Formula; Method; Remark; Formation energy [eV/atom]
amorphous Si14Ge3Te67Se16; ML-r2SCAN+D3; a learned potential made the glass; -0.01
amorphous La47Si47Mg6 oxide; ML-r²SCAN; a learned potential made the glass; -3.35
amorphous Sb18Al13Ge5Se64; ML-r2SCAN+D3; a learned potential made the glass; -0.38
amorphous S75La13Ta12 oxynitride with 33% N; ML-r²SCAN; a learned potential made the glass; -1.83
amorphous Ta42Al35La23 oxide; ML-r²SCAN; a learned potential made the glass; -3.21
amorphous Ga7Sb4As53Se36; ML-r2SCAN+D3; a learned potential made the glass; -0.05
non-crystalline Si₀.₅₅Al₀.₄Ti₀.₀₅O₁.₈; ML-r²SCAN; a learned potential made the glass; -2.99
non-crystalline As₀.₅₇S₀.₃₃Si₀.₁; ML-r2SCAN+D3; a learned potential made the glass; -0.11
non-crystalline silicon magnesium titanium oxynitride (Si₀.₅Mg₀.₄Ti₀.₁O₀.₉₇₄N₀.₄₁₇); ML-r²SCAN; a learned potential made the glass; -2.35
non-crystalline Mg₀.₄₆Al₀.₄₁Si₀.₁₃O₁.₃₃; ML-r²SCAN; a learned potential made the glass; -2.98
non-crystalline silicon aluminum oxynitride (Si₀.₅₅Al₀.₄₅O₀.₉₄₄N₀.₅₅₄); ML-r²SCAN; a learned potential made the glass; -2.23
amorphous Ge33Si11Te46Se10; ML-r2SCAN+D3; a learned potential made the glass; 0.01
non-crystalline Te₀.₇Si₀.₂₅Ge₀.₀₅; ML-r2SCAN+D3; a learned potential made the glass; 0.03
amorphous Ga44Sc28Si28 oxynitride with 21% N; ML-r²SCAN; a learned potential made the glass; -2.46
amorphous Si58Al32Sr10 oxynitride with 12% N; ML-r²SCAN; a learned potential made the glass; -2.78
non-crystalline Ga₀.₇₁Sr₀.₂Y₀.₀₉O₁.₄; ML-r²SCAN; a learned potential made the glass; -2.54